Surrogate-model predictions for possibly hypothetical materials (not simulated directly):

Task: estimate the ML-r2SCAN result for the (2-1-12) surface plane of As1 Ba1 O6 Sb1 (P312, trigonal) (from the bulk band edges).
Answer: ionization potential 7.49 eV

Task: estimate the ML-HSE06 result for the (100) surface plane of Ca3 Mg1 Te4 (Pm-3m, cubic) (from the bulk band edges).
Answer: ionization potential 4.71 eV